Formula & Symmetry & System & Theory & Remark & Result \\
\hline
In0.75Ga0.25As0.5P0.5/In0.25Al0.75As on GaSb(001) & - & - & ML-HSE06 + spin-orbit coupling & this method failed a lab check & valence band step from In0.25Al0.75As to In0.75Ga0.25As0.5P0.5 0.1 eV \\
AgHg2GaS4 & Cm & (31-1) surface & ML-DFT-r2SCAN & - & surface energy γ 0.3 J/m2 \\
ErMn(CS3)2 & P21/c & - & ML-r2SCAN+U & - & E_form -0.7 eV per atom \\
NaLi3Re4Te3O9 & Im-3 & - & ML-DFT-r2SCAN & - & estimated bandgap energy 0.1 eV \\
β-In1.5Ga0.5O3/β-AlIn0.25Ga0.75O3 on β-Al0.75In0.5Ga0.75O3(010) & - & - & an ML model of a dielectric-dependent hybrid + spin-orbit coupling & this method failed a lab check & valence band step from β-AlIn0.25Ga0.75O3 to β-In1.5Ga0.5O3 0.3 eV \\
Ag2PuMo2O10 & P-1 & - & ML-DFT-r2SCAN & - & hole eff. mass 6 m_0 \\
Ti & P63/mmc & isolated Mn solute atom & ML-DFT-r2SCAN & - & enthalpy of solution from the pure element 0.1 eV \\
Sr2Tl(SO3)3 & P-1 & - & ML-DFT-HSE06 & - & high-frequency dielectric constant 2.9 \\